Values estimated by a neural network for possibly hypothetical materials.

formula  symmetry  theory  lead of parallel spins over the best other order [meV per magnetic atom]
monoclinic Fe2HfSe4  C2/m, #12  ML-r2SCAN+rVV10  -119